Estimates, from a fitted model

compound | ML-estimated atomic volume [Å³]
FH4O2Rb 11.69
F2Fe2OSe2Sr2 17.34
Ag2CeP2 [I4/mmm] 19.83
H6C0.8SeSN1.2Cl2 14.12
BaF2Ni2O7P2 [Pmmn] 12.18
ScNbV2Ge2 16.17
Bi6C6CuFeK2 23.3
La6Na8O18Zn5 14.16